Ti4P3 on AlN(000-1); ML-r2SCAN with HSE06 band edges (remark: this method failed a lab check); electron barrier 2.4 eV
AgBe3AlO5 (space group R3m); ML-DFT-HSE06; predicted band gap 3.6 eV
Ta2C (space group P-62m), (30-32) surface; ML-DFT-r2SCAN; surface energy 3.1 J/m²
Na(110)/BeO(10−10); ML-r2SCAN+rVV10 with HSE06 band edges; electron barrier 3.8 eV